Estimates, from a fitted model

For each compound: ML-estimated enthalpy of formation [eV per atom]; ML-estimated highest phonon frequency [THz]; ML-estimated thermal conductivity k [W/(m K)]; ML-estimated melting point T_m [kelvin]; ML-estimated bulk modulus [GPa]
NiGeO3 -1.72, 22.3, 10, 1886, 200
AlCu2 -0.21, 9.31, 120, 1187, 120
B2Y3 (P42/mnm) -0.41, 15.7, 11, 1561, 73
H2N6 0.43, 107, 3.2, 304, 9
FH4BrO4 -0.48, 81.5, 1.0, 313, 15
K2SeO3 -1.67, 23.7, 1.4, 935, 25
CsH2F3 -2.17, 55.4, 1.0, 353, 13
Nb2Be17 -0.20, 25.0, 57, 2078, 140
Pb2Sb -0.08, 2.42, 10, 603, 44
samarium trihydride -0.61, 44.1, 5.3, 1346, 78
ZrTe2H12 0.02, 77.9, 1.9, 413, 12
In2Ir -0.27, 5.79, 26, 1320, 120
LuBr3 -2.12, 6.25, 1.5, 1227, 18
SbTeBr -0.33, 5.66, 1.0, 675, 23
P3Rh2 (C2/m) -0.65, 14.2, 11, 1541, 180
S0.99O0.01Cl0.83 -0.22, 17.8, 1.2, 238, 7.0
Na2CuO2 -1.35, 18.0, 4.2, 1250, 64
La5As3 -1.30, 5.22, 4.0, 2060, 65
CdCu2 -0.03, 6.55, 180, 1045, 110
Na3Fe2O4 -1.73, 19.4, 4.8, 1272, 73
ScRu3 -0.22, 7.56, 25, 2077, 210
Ru11Si10 -0.65, 12.9, 10, 2063, 210
Ho2MnGa6 -0.52, 7.68, 21, 1348, 80
Mg3N8O21 -0.81, 51.1, 2.7, 539, 24